# Learned estimates of DFT results for possibly hypothetical materials (not first-principles results)

At the ML-r2SCAN+rVV10 with HSE06 band edges level, F-43m CdS(110) on Pnma CaMnO3(010) shows a VBO (CdS relative to CaMnO3) of 1.14 eV.
According to ML-r2SCAN+rVV10 with HSE06 band edges, Fm-3m Ar (100) grown on R-3c NdAlO3 (11-20) (remark: 4f levels left out) has a VBO (Ar relative to NdAlO3) of -3.57 eV.